Estimates, from a fitted model

# ML-estimated bulk modulus [GPa]
As0.99P0.01 | 38
Mg0.3Fe0.7O (Fm-3m) | 150
LaPd2.55Pt0.45 | 130
Tl3Cu3As3WSe11 | 26
Ca6Al2Ge3P2O20 | 110
YBi2 | 57
ZnO0.22Se0.78 | 75
Fe3O3N | 130
LaAlH6 | 57
LiPdO2 | 90
La2Tl2B4Al2O13 | 76
CaZnPF | 73
Fe0.98Ni0.02 | 160
Au0.4Pd0.6Te2 | 57
hexagonal Hf0.9As0.1 (P63/mmc) | 120
Ba3CeH4O7 | 54
Tc3Te7F7 | 29
Ir0.98Rh0.02Te2 | 110
Ca2CuMoO6 | 120
Ga3.21Co0.79 | 90
AuSbS2 | 31
TiMn | 130
In3Cl2 | 22
CeReGa4 | 110
Ba2CaCu2(BiO4)2 | 65
Al0.96In0.04S | 37
Al0.7Ga0.3PO4 | 35
Mn2Te3Cd | 37
Ba(FeP3)4 | 140
Rb4Zn3F10 | 61
Ca2Nb2WO10 | 120
Sr2CaCd2(LaO4)2 | 110